KRb2PaGe2S6 (P-1) | ML-r2SCAN + spin-orbit coupling | spin-splitting parameter α of the conduction band: 0.0000 eV Å